Estimates for ideal, clean interfaces

[ML-r2SCAN+rVV10] CuBr(110) covered by Y2Ti2O7(110): work of separation = 0.4 J/m^2
[ML-r2SCAN+rVV10] Al3Sc(111) on Zr-ended Zr2SnC(0001) (211 MAX structure) (remark: this method has passed no lab check, and failed one on pairs that react): work of separation = 3.3 J/m^2
[ML-r2SCAN+rVV10] V3Sb(110) covered by TbAs(100): work of separation = 3 J/m^2
[ML-r2SCAN+rVV10] Mg(0001) deposited on Ti-ended Ti3SiC2(0001) (remark: this method has passed no lab check, and failed one on pairs that react): work of separation = 2.6 J/m^2